tetragonal Ca<sub>4</sub>Sb<sub>2</sub>O(001) deposited on loellingite FeAs<sub>2</sub>(101) | ML-r²SCAN+rVV10 (remark: this method failed a lab check) | work of separation 1.14 J m⁻²
monoclinic ScRhIn<sub>4</sub>Ga [Cm, #8] | ML-r2SCAN meta-GGA | compression modulus 79 GPa
Mn3Pt on amorphous HfO2 | ML-r2SCAN meta-GGA (remark: a learned potential made the glass; this method failed a lab check) | WF_eff 4.29 eV
ScVCoB6 [P2/m] | ML-r2SCAN meta-GGA | estimated band gap E<sub>g</sub> 0.00 eV
Ca2Zr2TiGe3O14 [P21] | ML-r2SCAN meta-GGA (remark: without LO-TO splitting) | highest Γ-point phonon frequency 878 cm⁻¹
In<sub>0.0625</sub>Ga<sub>0.9375</sub>As<sub>0.25</sub>Sb<sub>0.75</sub>–AlAs heterointerface, strained to GaAs (001) | ML-HSE06 with spin–orbit coupling (remark: this method failed a lab check) | conduction band step from In<sub>0.0625</sub>Ga<sub>0.9375</sub>As<sub>0.25</sub>Sb<sub>0.75</sub> to AlAs -0.07 eV
MgBeO2 [I-42d], (112) surface, from the bulk band edges | ML-HSE06 hybrid DFT | ionization potential (IP) 7.17 eV
CaMgSn2S4 [R-3m] | ML-r2SCAN meta-GGA | ion-clamped dielectric constant 8.6
AlN(10-10)/Y<sub>2</sub>In interface | ML-r2SCAN meta-GGA | interface energy 1.10 J m⁻²
trigonal CaSnWO<sub>6</sub> [P312, #149] | ML-r2SCAN meta-GGA | static relative permittivity 16.7
tetragonal Sn(110) deposited on rhombohedral LaAlO<sub>3</sub>(10-14) | ML-r²SCAN+rVV10 (remark: this method failed a lab check) | work of separation 0.77 J m⁻²
K8Tl11 [R-3c], (11-20) surface | ML-r2SCAN meta-GGA | surface formation energy 0.26 J m⁻²
monoclinic GaSb<sub>2</sub> [P2<sub>1</sub>/c, #14], temperature: 300 | ML-r²SCAN+rVV10 | isotropic average of the lattice thermal conductivity tensor at 300 K without isotopic disorder (phonon Boltzmann equation, r2SCAN meta-GGA) 7.1 W/m·K
trigonal Li<sub>24</sub>B<sub>3</sub>As<sub>3</sub>(SeO<sub>4</sub>)<sub>8</sub> [P321, #150] | ML-r²SCAN+rVV10 | formation energy -1.93 eV atom⁻¹
β-AlGa<sub>0.5</sub>In<sub>0.5</sub>O<sub>3</sub>–β-Al<sub>0.25</sub>In<sub>0.5</sub>Ga<sub>1.25</sub>O<sub>3</sub> heterointerface, strained to β-Ga<sub>2</sub>O<sub>3</sub> (001) | an ML model of a dielectric-dependent hybrid with spin–orbit coupling (remark: this method failed a lab check) | conduction band step from β-AlIn<sub>0.5</sub>Ga<sub>0.5</sub>O<sub>3</sub> to β-Al<sub>0.25</sub>In<sub>0.5</sub>Ga<sub>1.25</sub>O<sub>3</sub> -0.31 eV
LaGaO3/LaAlO3 on AgNbO3(001) | an ML model of a dielectric-dependent hybrid with spin–orbit coupling (remark: this method failed a lab check) | conduction band step from LaGaO<sub>3</sub> to LaAlO<sub>3</sub> -0.16 eV